| compound | symmetry | functional | transverse sound velocity [km s⁻¹] |
|---|---|---|---|
| triclinic Mn3Fe2SnAs6O24 | P1, #1 | ML-r2SCAN+U | 3.12 |
| triclinic Mg4AlBi8Pt2 intermetallic | P1, #1 | ML-r2SCAN+rVV10 | 1.27 |
| rhombohedral La2Pd3Sn2 intermetallic | R3m, #160 | ML-r²SCAN | 1.65 |
| monoclinic AlY6Te2Se3 | C2/m, #12 | ML-r²SCAN | 2.69 |
| CaTi7Pt3N6 | R-3 | ML-r²SCAN | 3.48 |
| La4SbPSe2 | P2/m | ML-r2SCAN+rVV10 | 2.56 |
| RbGdMgO3 | C2/m | ML-r²SCAN | 2.68 |
| cubic FeIrCu2 intermetallic | Fm-3m, #225 | ML-r²SCAN | 2.24 |
| orthorhombic scandium rhodium phosphide (Sc3Rh4P4) | Immm, #71 | ML-r²SCAN | 3.57 |
| trigonal Fe3V3CSe | P-31m, #162 | ML-r²SCAN | 3.42 |
| triclinic Se8H8NO9Pr | P-1, #2 | ML-r2SCAN+rVV10 | 1.73 |
| monoclinic bismuth ruthenium tungsten oxide (Bi2Ru2WO13) | C2/m, #12 | ML-r²SCAN | 2.13 |